Formula  Space group  Method  Remark  Result
Ta0.7Ti0.17Nb0.07La0.06O2.355 glass  -  ML-r2SCAN+rVV10  a learned potential made the glass  formation energy per atom -3.11 eV per atom
intermetallic Y3Zn8  No. 71  ML-r²SCAN  -  ΔEf -0.39 eV per atom
amorphous Ga13Si21Ge10Te36S20  -  an ML model of a learned potential  -  mass density 3.98 g/cc
interface of AlAsP (P fraction 0.5625) with Al0.875Ga0.125As0.3125Sb0.6875 on a (001) InP substrate  -  ML-HSE06 + SOC  this method failed a lab check  CBO (Al0.875Ga0.125As0.3125Sb0.6875 − AlAs0.4375P0.5625) 0.58 eV
Sr4P2O  I4/mmm  ML-r2SCAN+rVV10  -  B0 55 GPa
Ge48La9Si43 glass  -  ML-r²SCAN  a learned potential made the glass  mass density 4.70 g/cc
Rh3PdPt12  P4/mmm  ML-r²SCAN  -  plasma frequency 6.17 eV
HfGe2 deposited on GaN(0001)  -  ML-r2SCAN with HSE06 band edges  this method failed a lab check  electron Schottky barrier 0.43 eV
rock salt-structured LiF(110) with a Fe(110) overlayer  -  ML-r2SCAN+rVV10 with HSE06 band edges  -  electron Schottky barrier 5.52 eV
Ag4OsIO9  No. 187  ML-HSE06  -  estimated band-gap energy 0.09 eV
1L-BiOCl supported on PdTe2  -  ML-r2SCAN+rVV10  -  unrelaxed W_sep 0.22 J m⁻²
Si0.42Mg0.35Ta0.23O1.765 glass  -  ML-r²SCAN  a learned potential made the glass  estimated bandgap with tail states 4.01 eV
Mg4Zn3O5 (magnesium zinc oxide)  No. 131  ML-r²SCAN  -  estimated band-gap energy 0.00 eV
amorphous Ge18Sb11Se71  -  an ML model of a learned potential  -  mass density 4.32 g/cc
TiH2 deposited on c-BN(110)  -  ML-r2SCAN with HSE06 band edges  this method failed a lab check  electron Schottky barrier 3.25 eV
non-crystalline Ca31Cu69  -  ML-r²SCAN  a learned potential made the glass  mass density 5.05 g/cc
RbNaCdBr4  P21  ML-r2SCAN+U+rVV10  -  effective hole mass 2.64 mₑ
PbSr23  P3m1  ML-r²SCAN  -  shear elastic modulus 7.0 GPa
ZnAl4As4S  No. 160  ML-r²SCAN  -  effective hole mass 0.62 mₑ
interface of Zn0.25Mg0.75S0.9375Se0.0625 with AlGaAs (Al fraction 0.3125) on a (001) GaAs substrate  -  ML-HSE06 + SOC  this method failed a lab check  CBO (Al0.3125Ga0.6875As − Zn0.25Mg0.75S0.9375Se0.0625) -0.07 eV
amorphous Si75Al21Y4 oxynitride with 35% N  -  ML-r2SCAN+rVV10  a learned potential made the glass  mass density 2.85 g/cc
Sr3Al2P4 (strontium aluminum phosphide)  No. 58  ML-r²SCAN  -  mean κ_lat at room temperature with no phonon–isotope scattering (r2SCAN phonon BTE) 3.9 W/mK
amorphous Ge36Sb21Se43  -  ML-r2SCAN+D3  a learned potential made the glass  formation energy per atom -0.07 eV per atom
RuAl(110) on Mg2SiO4(100) (olivine structure)  -  ML-r2SCAN+rVV10 with HSE06 band edges  -  electron Schottky barrier 3.33 eV